Surrogate-model predictions

Compound; Theory; Remark; Ideal work of separation [J m-2]
YGa2(11-20) (P6/mmm)/Cu2SnTe3(101) (Imm2) interface; surrogate r2SCAN+rVV10; -; 1.5
W2C(010) (Pbcn)/PrCd(110) (Pm-3m) interface; surrogate r2SCAN+rVV10; -; 3.4
Ta(110) (Im-3m)/CuGaSe2(110) (I-42d) interface; surrogate r2SCAN+rVV10; this method failed a lab check: work of separation; 2.5
ScNi2(110) (Fd-3m)/Pt(110) (Fm-3m) interface; surrogate r2SCAN+rVV10; -; 5.6
YIr2(111) (Fd-3m)/LuMg(100) (Pm-3m) interface; surrogate r2SCAN+rVV10; -; 3.7
AlSb(110) (F-43m)/RbTbSe2(10-14) (R-3m) interface; surrogate r2SCAN+rVV10; -; 0.4
P63/mmc Co(10-11) on Cmcm BaPd(010); surrogate r2SCAN+rVV10; -; 1.8
Ta2Ni(211) (I4/mcm)/Co(100) (Fm-3m) interface; surrogate r2SCAN+rVV10; -; 5.1
MgMoN2(0001) (P63/mmc)/Ca2SnO4(010) (Pbam) interface; surrogate r2SCAN+rVV10; -; 2.5
Ni2Si(001) (Pnma)/Sr3V2O8(0001) (R-3m) interface; surrogate r2SCAN+rVV10; this method failed a lab check: work of separation; 1.2
Tl(10-11) (P63/mmc)/IrO2(100) (P42/mnm) interface; surrogate r2SCAN+rVV10; -; 1.6
Tc(10-11) (P63/mmc)/MoO2(001) (P42/mnm) interface; surrogate r2SCAN+rVV10; -; 3.1
Y5Ge3(0001) (P63/mcm)/VN(100) (Fm-3m) interface; surrogate r2SCAN+rVV10; -; 1.7
HfB2(10-11) (P6/mmm)/MnAs(10-10) (P63/mmc) interface; surrogate r2SCAN+rVV10; -; 2.1
Cu2ZnGeSe4(101) (I-42m)/B6As(0001) (R-3m) interface; surrogate r2SCAN+rVV10; -; 2.2
Pm-3m YMg(100) on Fm-3m DyH2(111); surrogate r2SCAN+rVV10; -; 1.5